# Surrogate-model predictions (not first-principles results)

Task: estimate the ML-r²SCAN result for amorphous La0.33Si0.25Y0.21In0.21OxNy (N/(N+O) = 0.19) (remark: a learned potential made the glass).
Answer: static relative permittivity 18.5